Estimates from a network trained on simulations for materials that may not exist (not calculations):

- Ho-Au-In compound Ho2AuIn3 (P3m1), pair of Au_In and In_Au antisite defects, charge: 0: ML-r²SCAN formation energy of a close antisite pair 0.92 eV